# Learned estimates of DFT results for known or invented materials

Task: estimate the ML-r2SCAN with HSE06 band edges result for interstitial O in In2TeO6 (space group P42/mnm, #136) (at the allowed chemical potentials that minimize its formation energy) (remark: further charges may be stable).
Answer: formation energy with Fermi level in mid gap 3.4 eV

Task: estimate the ML-r2SCAN with HSE06 band edges result for N substituting for Si in K6Si2O7 (space group P21/c, #14) (at the allowed chemical potentials that minimize its formation energy) (remark: further charges may be stable).
Answer: formation energy with Fermi level in mid gap 4.1 eV

Q: What does ML-r2SCAN with HSE06 band edges give for Te vacancy in Cu2HfTe3 (space group C2/m) (in the growth that favours it most) (remark: further charges may be stable)?
A: The formation energy with Fermi level in mid gap is 2.8 eV.

Q: What does ML-r2SCAN with HSE06 band edges give for a Te-on-S antisite in Be5Te3S2 (space group I-4m2, #119) (at the allowed chemical potentials that minimize its formation energy) (remark: further charges may be stable)?
A: The formation energy with Fermi level in mid gap is 0.0 eV.

Task: estimate the ML-r2SCAN+rVV10 with HSE06 band edges result for an In-on-Se antisite in CuInSe2 (space group I-42d, #122) (at the allowed chemical potentials that minimize its formation energy) (remark: further charges may be stable).
Answer: formation energy with Fermi level in mid gap 1.8 eV

Task: estimate the ML-r2SCAN+rVV10 with HSE06 band edges result for a vacancy on the Se sublattice in Ba2ZnSe3 (space group Cc, #9) (at the allowed chemical potentials that minimize its formation energy) (remark: further charges may be stable).
Answer: formation energy with Fermi level in mid gap 1.5 eV

Task: estimate the ML-r2SCAN with HSE06 band edges result for a vacancy on the Ga sublattice in CuGaSeS (space group Cc, #9) (at the allowed chemical potentials that minimize its formation energy) (remark: further charges may be stable).
Answer: formation energy with Fermi level in mid gap 1.6 eV

Task: estimate the ML-r2SCAN with HSE06 band edges result for C substituting for O in AgNb3O8 (space group Cmcm, #63) (at the allowed chemical potentials that minimize its formation energy) (remark: further charges may be stable).
Answer: formation energy with Fermi level in mid gap 6.6 eV

Q: What does ML-r2SCAN with HSE06 band edges give for interstitial O in Nd2O3 (space group P-3m1) (in the growth that favours it most) (remark: further charges may be stable)?
A: The formation energy with Fermi level in mid gap is 0.9 eV.

Q: What does ML-r2SCAN with HSE06 band edges give for interstitial H in Na3BN2 (space group P21/c, #14) (at the allowed chemical potentials that minimize its formation energy) (remark: further charges may be stable)?
A: The formation energy with Fermi level in mid gap is 1.0 eV.

Q: What does an ML model of the study of a defect (r2SCAN, against HSE06's band edges, with one trapped carrier's self-interaction removed) give for interstitial S in ZnGeO3 (space group R3c) (remark: further charges may be stable)?
A: The defect's formation energy in mid-gap, under the growth that favours it is 4.0 eV.

Task: estimate the ML-r2SCAN+rVV10 with HSE06 band edges result for a Se-on-S antisite in Na4WSe4S (space group P21, #4) (at the allowed chemical potentials that minimize its formation energy) (remark: further charges may be stable).
Answer: formation energy with Fermi level in mid gap 0.0 eV

Q: What does ML-r2SCAN with HSE06 band edges give for N substituting for O in BiMgVO5 (space group P21/c, #14) (at the allowed chemical potentials that minimize its formation energy) (remark: further charges may be stable)?
A: The formation energy with Fermi level in mid gap is 3.1 eV.

Task: estimate the ML model of the study of a defect (r2SCAN, against HSE06's band edges) result for Sn substituting for B in BAlP2 (space group P-4m2, #115) (remark: further charges may be stable).
Answer: defect's formation energy in mid-gap, under the growth that favours it 1.4 eV

Q: What does ML-r2SCAN with HSE06 band edges give for interstitial Fe in Bi3FeO6 (space group Ima2, #46) (at the allowed chemical potentials that minimize its formation energy) (remark: further charges may be stable)?
A: The formation energy with Fermi level in mid gap is 1.8 eV.

Task: estimate the ML-r2SCAN with HSE06 band edges result for Pd on Y's site in Y3ScO6 (space group R-3) (in the growth that favours it most) (remark: further charges may be stable).
Answer: formation energy with Fermi level in mid gap 1.7 eV

Q: What does ML-r2SCAN with HSE06 band edges give for Zr substituting for P in ZnSnAsP (space group I212121, #24) (at the allowed chemical potentials that minimize its formation energy) (remark: further charges may be stable)?
A: The formation energy with Fermi level in mid gap is 3.0 eV.

Task: estimate the ML-r2SCAN with HSE06 band edges result for N substituting for O in feldspar-type SrGa2Si2O8 (at the allowed chemical potentials that minimize its formation energy) (remark: further charges may be stable).
Answer: formation energy with Fermi level in mid gap 2.6 eV

Q: What does ML-r2SCAN with HSE06 band edges give for a Bi-on-Y antisite in Bi2Y4S9 (space group P-3c1, #165) (at the allowed chemical potentials that minimize its formation energy) (remark: further charges may be stable)?
A: The formation energy with Fermi level in mid gap is 0.0 eV.

Q: What does ML-r2SCAN with HSE06 band edges give for Al substituting for Si in Cu2SiS3 (space group Cc, #9) (at the allowed chemical potentials that minimize its formation energy) (remark: further charges may be stable)?
A: The formation energy with Fermi level in mid gap is -0.1 eV.

Task: estimate the ML-r2SCAN with HSE06 band edges result for vanadium substituting for W in WMoO6 (space group Amm2, #38) (at the allowed chemical potentials that minimize its formation energy) (remark: further charges may be stable).
Answer: formation energy with Fermi level in mid gap 1.4 eV

Q: What does ML-r2SCAN with HSE06 band edges give for interstitial O in ZnGeO2 (space group Pna21, #33) (at the allowed chemical potentials that minimize its formation energy) (remark: further charges may be stable)?
A: The formation energy with Fermi level in mid gap is 1.5 eV.

Task: estimate the ML-r2SCAN with HSE06 band edges result for N substituting for O in Ra8CaMg3U4O24 (space group P21, #4) (at the allowed chemical potentials that minimize its formation energy) (remark: further charges may be stable).
Answer: formation energy with Fermi level in mid gap 3.0 eV

Task: estimate the ML-r2SCAN+rVV10 with HSE06 band edges result for Rb substituting for Ca in Sr2CaP2 (space group Ibam, #72) (at the allowed chemical potentials that minimize its formation energy) (remark: further charges may be stable).
Answer: formation energy with Fermi level in mid gap 0.9 eV

Task: estimate the ML-r2SCAN with HSE06 band edges result for Sb substituting for Te in NdCuTe2 (space group P21/c, #14) (at the allowed chemical potentials that minimize its formation energy) (remark: further charges may be stable).
Answer: formation energy with Fermi level in mid gap 0.8 eV

Task: estimate the ML model of the study of a defect (r2SCAN, against HSE06's band edges, with one trapped carrier's self-interaction removed) result for Ca substituting for Zr in ZrSnO4 (space group Cmmm, #65) (remark: further charges may be stable).
Answer: defect's formation energy in mid-gap, under the growth that favours it 2.0 eV

Q: What does ML-r2SCAN with HSE06 band edges give for Li substituting for Sr in Sr3Al2P4 (space group C2/c, #15) (at the allowed chemical potentials that minimize its formation energy) (remark: further charges may be stable)?
A: The formation energy with Fermi level in mid gap is 0.5 eV.

Q: What does ML-r2SCAN with HSE06 band edges give for O substituting for Se in Rh2Ge3Se3 (space group R-3, #148) (at the allowed chemical potentials that minimize its formation energy) (remark: further charges may be stable)?
A: The formation energy with Fermi level in mid gap is 1.7 eV.

Task: estimate the ML-r2SCAN with HSE06 band edges result for Br on Te's site in Nb3Sb2Te5 (space group I-43m) (in the growth that favours it most) (remark: further charges may be stable).
Answer: formation energy with Fermi level in mid gap 1.1 eV

Task: estimate the ML model of the study of a defect (r2SCAN, against HSE06's band edges) result for interstitial H in BaBeO2 (space group R-3c, #167) (remark: further charges may be stable).
Answer: defect's formation energy in mid-gap, under the growth that favours it 1.0 eV

Task: estimate the ML-r2SCAN with HSE06 band edges result for Cl substituting for Se in CaSe (space group Fm-3m, #225) (at the allowed chemical potentials that minimize its formation energy) (remark: further charges may be stable).
Answer: formation energy with Fermi level in mid gap -1.1 eV

Task: estimate the ML-r2SCAN with HSE06 band edges result for Ca on Rb's site in Rb2NpZrO6 (space group Fm-3m) (in the growth that favours it most) (remark: further charges may be stable).
Answer: formation energy with Fermi level in mid gap -0.2 eV